{"compound": "Mg₂CdZnSe₄", "space_group": "I4̄2m", "system": "Cu_Zn, at the chemical potential limit most favorable to the defect", "method": "ML-r²SCAN+rVV10 with HSE06 band edges", "remark": "further charges may be stable", "defect formation enthalpy with the Fermi energy at midgap [eV]": 0.43}
{"compound": "glassy La₀.₆₆Al₀.₁₉Ti₀.₁₅O₁.₅₇₅", "method": "ML-r²SCAN with HSE06's shift", "remark": "a learned potential made the glass; this method failed a lab check", "estimated Tauc gap energy ET [eV]": 4.79}
{"compound": "C₁₅H₁₀BrFO₃S", "space_group": "P1̄", "method": "ML-HSE06", "ion-clamped dielectric constant": 2.92}
{"compound": "BaSc₂F₈", "space_group": "C2", "method": "ML-HSE06", "estimated band gap [eV]": 8.71}
{"compound": "tetragonal BaSrTi₂O₆(110) [perovskite (100)] on orthorhombic SrZrO₃(010)", "method": "ML-r²SCAN+rVV10 with HSE06 band edges", "hole barrier from BaSrTi₂O₆ into SrZrO₃ [eV]": 0.52}
{"compound": "amorphous Si88Ta12 oxynitride with 26% N", "method": "ML-r2SCAN", "remark": "a learned potential made the glass", "estimated bandgap with tail states [eV]": 2.55}
{"compound": "amorphous SiO₂/HfO₂ stack with a layer of strontium oxide at a cation areal density of 10.9×10¹⁴ cm⁻²", "method": "ML-r2SCAN", "remark": "a learned potential made the glass; this method failed a lab check; the HfO2 is largely crystalline", "Vt shift [V]": -1.148}
{"compound": "SrCaMnGeO₆", "space_group": "Pc", "method": "ML-r2SCAN", "elastic shear modulus [GPa]": 109}
{"compound": "Hf₃Zr₃Sb₂Os (103) surface", "space_group": "C2/m", "method": "ML-r2SCAN", "vacuum work function [eV]": 3.79}
{"compound": "Pb₄SnSe₅", "space_group": "R3̄m", "system": "F_Se", "method": "ML-r²SCAN with HSE06 band edges", "remark": "further charges may be stable", "(+/0) charge transition level above the VBM [eV]": 0.49}
{"compound": "glassy Sn₀.₅₆In₀.₃₅Ga₀.₀₉O₁.₇₈", "method": "ML-r²SCAN+rVV10", "remark": "a learned potential made the glass", "elastic modulus [GPa]": 121}
{"compound": "Ba₄Ir₄RuRh₃Y₄ (210) surface", "space_group": "P4̄3m", "method": "an ML model of the study of adsorption in HSE06 (starting from r²SCAN's structures)", "ΔE_ads(NH₃) at the HSE06 level [eV]": -0.89}
{"compound": "(Eu,Gd)Ox-inserted amorphous SiO₂/HfO₂ (inserted cations: 75% Eu, 25% Gd)", "method": "ML-r2SCAN", "remark": "a learned potential made the glass; this method failed a lab check; the HfO2 is largely crystalline", "Vt shift [V]": -0.423}
{"compound": "CsIn5Se8", "space_group": "C2/m", "method": "ML-r²SCAN+rVV10", "ΔEf [eV/atom]": -0.81}
{"compound": "GeSbTe₃ (101̄1) surface", "space_group": "P3̄1m", "method": "ML-r²SCAN+rVV10", "γ_surf [J/m²]": 0.30}
{"compound": "BaMg₂V₂O₈", "space_group": "I4₁/acd", "method": "ML-r²SCAN+U and HSE06", "static k value": 10.8}
{"compound": "glassy Te₀.₃₈Si₀.₃₃Mg₀.₂₉O₁.₇₁", "method": "ML-r²SCAN with HSE06's shift", "remark": "a learned potential made the glass; this method failed a lab check", "estimated Tauc gap energy ET [eV]": 4.08}
{"compound": "BaY₂O₄", "space_group": "Pnma", "method": "ML-r2SCAN", "remark": "without LO-TO splitting", "highest-frequency Γ mode without LO–TO splitting [cm^-1]": 579}
{"compound": "LaOF", "space_group": "P4/nmm", "system": "V_O", "method": "ML-r²SCAN with HSE06 band edges", "remark": "further charges may be stable", "(0/-) charge transition level above the VBM [eV]": 5.60}
{"compound": "Ca(001)/rhombohedral MoB2-type MoB₂(101̄4) stack", "method": "ML-r²SCAN+rVV10", "remark": "this method failed a lab check", "interfacial cleavage energy [J/m²]": 2.44}
{"compound": "La₉In₆Ru₂Rh₂", "space_group": "I4/mmm", "method": "ML-r2SCAN", "estimated band gap [eV]": 0.00}
{"compound": "Y₃Ag₄Zn₂ (130) surface", "space_group": "Cccm", "method": "ML-r²SCAN+rVV10", "vacuum work function [eV]": 3.61}
{"compound": "ZrNb(PO₄)₃", "space_group": "R3c", "method": "ML-r2SCAN", "static k value": 10.4}
{"compound": "a-Mo₁₀Ta₂₆Ti₆₁W₃", "method": "ML-r2SCAN", "remark": "a learned potential made the glass; the modulus is about 15% above a fully relaxed glass's", "elastic modulus [GPa]": 99}